Machine-learning estimates, not calculations

β-SiC, B substituting for Si neighboring Cr substituting for Si (BSi–CrSi); ML-predicted HSE06 (remark: shallow levels aren't counted); transition level above valence band (+1/0) 0.51 eV
hexagonal GaN, As substituting for N neighboring a C interstitial (As_N–C_i); ML-HSE06 (remark: shallow levels aren't counted); transition level above valence band (+2/+1) 1.46 eV